Surrogate-model predictions

| crystal | symmetry | system | theory | remark | result |
|---|---|---|---|---|---|
| bulk hexagonal BN | - | substitutional Sc on the B sublattice paired with a F atom at an interstitial site | ML-HSE06 | shallow levels aren't counted | transition level for 0/-1 relative to the VBM 1.53 eV |
| alpha-Al2O3 | R-3c | Be on Al's site next to Si on Al's site | ML-HSE06 | shallow levels aren't counted | 0/-2 thermodynamic level (from VBM) 7.36 eV |
| wurtzite AlN | - | Be-on-Al substitution with N substituting for Al as its nearest neighbour | estimated HSE06 | shallow levels aren't counted | transition level above valence band (+2/+1) 0.1 eV |
| monoclinic HfO2 | - | B_Hf-Re_Hf pair | estimated HSE06 | shallow levels aren't counted | (+2/+1) level measured from the valence band maximum 2.3 eV |
| wurtzite GaN | P63mc | Cl on N's site next to a vacancy of N | ML-predicted HSE06 | shallow levels aren't counted | ε(+2/+1) − E_V 2.24 eV |
| 4H-SiC | - | complex of substitutional O on the C sublattice and substitutional Sn on the Si sublattice | ML-HSE06 | shallow levels aren't counted | +1/0 ionization level above the VBM 1.96 eV |
| 2H-MoS2 | P63/mmc | Na at a Mo site beside Ca replacing a Mo atom | ML-estimated HSE06 | shallow levels aren't counted | ε(0/-1) referenced to the valence band edge 0.16 eV |
| monoclinic ZrO2 | P21/c | Ba occupying one Zr site directly beside C at a site normally held by O | estimated HSE06 | shallow levels aren't counted | ε(+2/-1) referenced to the valence band edge 3.34 eV |
| HfZrO4 | Pc | C_O-Cu_Hf complex, an ordered alloy | estimated HSE06 | shallow levels aren't counted | transition level for +3/+1 relative to the VBM 2.71 eV |
| zinc-blende AlAs | F-43m | Li_Al-Mg_Al pair | ML-estimated HSE06 | shallow levels aren't counted | transition level for -2/-3 relative to the VBM 1.25 eV |
| Ge | - | fluorine interstitial defect complexed with a vanadium interstitial defect | estimated HSE06 hybrid DFT | shallow levels aren't counted | transition level above valence band (+1/0) 0.45 eV |
| β-Ga2O3 | C2/m | P_O substitution paired with an extra, interstitial H atom | ML-predicted HSE06 | shallow levels aren't counted | transition level above valence band (+6/+4) 1.06 eV |